Machine-learning estimates, not calculations

ML-HSE06 gives interstitial F next to interstitial Li in 2H-MoS2 a binding energy associated with F_i(-1) + Li_i(+1) → F_i–Li_i(0) of 0.6 eV.
ML-predicted HSE06 predicts that the N_C-K_i pair in 3C-SiC has a binding energy (positive if they attract) (N_C(+1) + K_i(+1) + 2 e⁻ → N_C–K_i(0)) of -0.16 eV.
estimated HSE06 predicts that a tellurium atom occupying a carbon site beside an O_C substitution in C (Fd-3m) has an energy gain upon O_C(0) + Te_C(0) → O_C–Te_C(0) of 5.64 eV.
ML-HSE06 gives Y on Ca's site next to Zn on Ca's site in fluorite CaF2 an energy released by the reaction Y_Ca(+1) + Zn_Ca(+1) → Y_Ca–Zn_Ca(+2) of -0.11 eV.
estimated HSE06 gives one Cr atom in an interstitial position immediately neighbouring a single Te atom replacing As in ZB GaAs a binding energy (attraction positive) for Te_As(+1) + Cr_i(0) → Te_As–Cr_i(+1) of 0.17 eV.
ML-estimated HSE06 gives Be on Hf's site next to In on Hf's site in monoclinic HfO2 a binding energy (positive if they attract) (Be_Hf(0) + In_Hf(-1) → Be_Hf–In_Hf(-1)) of 0.82 eV.
ML-predicted HSE06 predicts that the Al_Ga-N_i complex in β-Ga2O3 has an energy gain upon Al_Ga(0) + N_i(+2) + h⁺ → Al_Ga–N_i(+3) of 0.03 eV.
estimated HSE06 gives the W_Y substitutional defect and substitutional S on the O site on neighbouring sites in bixbyite Y2O3 a binding energy (positive if they attract) (S_O(0) + W_Y(+3) → S_O–W_Y(+3)) of 0.89 eV.
estimated HSE06 gives Sn in place of one Si atom next to Sn replacing a Si atom in low quartz (SiO2) a binding energy (positive if they attract) (Fermi level at mid-gap) of -0.15 eV.
ML-estimated HSE06 predicts that a nearest-neighbor pair of palladium in place of one silicon atom and gold substituting for silicon in diamond cubic Si (Fd-3m) has a binding energy, neutral complex from neutral partners of 1.51 eV.
ML-estimated HSE06 predicts that the nearest-neighbour pair of one C atom in place of a host N atom and the Cl-on-N substitution in h-BN has a binding energy with pair and constituents neutral of 2.92 eV.
ML-predicted HSE06 gives the Ag_In-Mo_In pair in c-In2O3 a reaction energy gain for Ag_In(0) + Mo_In(+3) → Ag_In–Mo_In(+3) of 0.47 eV.
ML-estimated HSE06 predicts that the Cd_Al-Si_Al pair in wurtzite AlN has a charge-neutral pair binding energy of 5.37 eV.
surrogate HSE06 gives the first-neighbour pair formed by Fe substituting for Ga and N occupying one O site in InGaZnO4 (P2/m) (an ordered alloy) a pair binding energy at total charge -1 of -0.02 eV.
estimated HSE06 predicts that the F interstitial next to an interstitial Co atom in zinc-blende InP has a binding energy of the +1 complex of 0.9 eV.
surrogate HSE06 gives a single Cu atom replacing Zn paired with interstitial Cr at nearest-neighbour distance in wurtzite ZnO a pair binding energy (Cu_Zn(0) + Cr_i(+2) → Cu_Zn–Cr_i(+2)) of 0.61 eV.